| crystal | functional | remark | electron Schottky barrier [eV] |
|---|---|---|---|
| hexagonal NbN(10-10)/AlF3(01-12) interface | ML-r2SCAN+rVV10 with HSE06 band edges | this method failed a lab check | 4.12 |
| SrRuO3(101)/orthorhombic CsPbBr3(010) interface | ML-r2SCAN+rVV10 with HSE06 band edges | this method failed a lab check | 1.11 |
| Ta2C(10-10)/ZnCl2(010) interface | ML-r2SCAN+rVV10 with HSE06 band edges | this method failed a lab check | 1.29 |
| P4/mmm BaNb7O9(001) on I4/mmm Bi2O2Se(112) | ML-r2SCAN+rVV10 with HSE06 band edges | this method failed a lab check | -0.71 |
| P4/mmm MnIr(112) on P-3m1 SnSe2(0001) | ML-r2SCAN+rVV10 with HSE06 band edges | this method failed a lab check | 0.25 |
| In(110)/CuRhO2(01-12) interface | ML-r2SCAN+rVV10 with HSE06 band edges | this method failed a lab check | 1.10 |
| Sc3InN(111)/NaYS2(0001) interface | ML-r2SCAN+rVV10 with HSE06 band edges | this method failed a lab check | 1.89 |
| Ta2C(0001)/InGaAs2(001) [zincblende (100)] interface | ML-r2SCAN+rVV10 with HSE06 band edges | this method failed a lab check | 0.10 |
| PdSb2(100)/Rb2PtS2(011) interface | ML-r2SCAN+rVV10 with HSE06 band edges | this method failed a lab check | 1.81 |
| P63/mmc Pt2B(0001) on C2/c Nb2O5(100) | ML-r2SCAN+rVV10 with HSE06 band edges | this method failed a lab check | 0.45 |
| Nb(100)/BiOCl(001) interface | ML-r2SCAN+rVV10 with HSE06 band edges | this method failed a lab check | -0.33 |
| PrHg(100)/Rb2S3(110) interface | ML-r2SCAN+rVV10 with HSE06 band edges | this method failed a lab check; 4f levels left out | 0.95 |
| P63/mmc Ti3AlC2(0001) on P-3m1 ZrS2(0001) | ML-r2SCAN+rVV10 with HSE06 band edges | this method failed a lab check | 0.17 |
| Co2FeAl(110)/SrO(100) interface, fit 2 | ML-r2SCAN+rVV10 with HSE06 band edges | this method failed a lab check | 2.21 |
| DyH2(110)/LiB3O5(100) interface | ML-r2SCAN+rVV10 with HSE06 band edges | this method failed a lab check; 4f levels left out | 2.10 |
| LaB6(111)/ScTaO4(110) interface | ML-r2SCAN+rVV10 with HSE06 band edges | this method failed a lab check | 1.32 |
| Th(100)/Na2S5(011) interface, fit 2 | ML-r2SCAN+rVV10 with HSE06 band edges | this method failed a lab check | 1.40 |
| Mo2C(101)/Ca4Sb2O(001) interface | ML-r2SCAN+rVV10 with HSE06 band edges | this method failed a lab check | 0.44 |
| CoSi2(111)/SiSe2(100) interface | ML-r2SCAN+rVV10 with HSE06 band edges | this method failed a lab check | 0.91 |
| Ni3Sn4(100)/Sr3SiO(010) interface | ML-r2SCAN+rVV10 with HSE06 band edges | this method failed a lab check | 0.83 |
| Mg(0001)/MoO3(100) interface | ML-r2SCAN+rVV10 with HSE06 band edges | this method failed a lab check | 0.12 |
| Pt3Si(10-1)/MnTiO3(10-14) interface | ML-r2SCAN+rVV10 with HSE06 band edges | this method failed a lab check | 1.50 |
| Cu(111)/CaO(100) interface | ML-r2SCAN+rVV10 with HSE06 band edges | this method failed a lab check | 2.62 |
| P6422 TaSi2(0001) on Fm-3m Li3Sb(110), fit 2 | ML-r2SCAN+rVV10 with HSE06 band edges | this method failed a lab check | 0.43 |